crystal, symmetry, case, functional, result
Au5Sn on CdTe(110), -, -, ML-r²SCAN, γ_int 0.31 J/m²
ordered K0.5Na0.5BiSe2, "P2/m, #10", temperature: 300, ML-r²SCAN+rVV10, direction-averaged phonon thermal conductivity of the isotopically pure crystal at 300 K from the Boltzmann transport equation with r2SCAN 1.28 W m⁻¹ K⁻¹